Source of all values: a machine-learned model estimating the named method's output, not calculations or measurements. Some random noise has been added.

With the ML-predicted r2SCAN+rVV10 functional, the relaxed work of separation (cost per unit area of detaching the film, with the impurity on the more favourable face) for the Ag(111)/C40-type VSi2(11-21) interface with B impurities at 1.9e14 cm⁻² (remark: this method has passed no lab check, and failed one on pairs that react) works out to 2.4 J/m².
For Sn(100) in contact with 4H-type SiC(11-20) across an interface containing 3.7 O atoms per square nanometre (remark: not checked against measurements), the work of adhesion (energy per area to part the interface into relaxed surfaces, leaving the impurity where the energy is lower) expected from ML-predicted r2SCAN is 2.5 J/m2.
In the case of rhenium trioxide-type ReO3(110) covered first with H impurities at 9.3e14 cm⁻² and then with Ir(001) (remark: this method has passed no lab check, and failed one on pairs that react), the interfacial work of separation (both surfaces relaxed, impurity retained by the one that binds it more strongly) from ML-predicted r2SCAN+rVV10 is about 0.5 J/m².
Going by ML-predicted r2SCAN+rVV10, the relaxed interfacial work of separation for a layer of CuAu(101) on a substrate of MoO2(-101) (tugarinovite structure) with Cr at an areal density of 7.4 nm^-2 sandwiched between them (remark: this method has passed no lab check, and failed one on pairs that react) should be 2.18 J/m².
In this work, the relaxed work of adhesion for the Sn(100)/Ga-ended 211 MAX-type Ti2GaC(0001) interface with O at 4.1 atoms per nm² (remark: this method has passed no lab check, and failed one on pairs that react) at the ML-predicted r2SCAN+rVV10 level is 1.14 J/m².
For the separation energy per unit area (after relaxation, impurity kept on the side that minimizes the energy) of the Cu(001)/TiO2-ended cubic perovskite-type BaTiO3(001) boundary decorated with a sheet density of 5.0e14 H atoms per cm² (remark: not checked against measurements), ML-predicted r2SCAN yields 0.8 J/m².
ML-predicted r2SCAN puts the impurity-modified work of separation for the interface between Ba(110) and MgSiN2(100) (β-NaFeO2 structure) containing N at a coverage of 1/2 ML (remark: not checked against measurements) at 1.5 J/m².
Using ML-predicted r2SCAN+rVV10, we find that the relaxed interfacial work of separation for the RuAl(110)/rock salt-type VC(001) junction incorporating 0.42 ML of S (remark: this method has passed no lab check, and failed one on pairs that react) is about 0.6 J/m2.
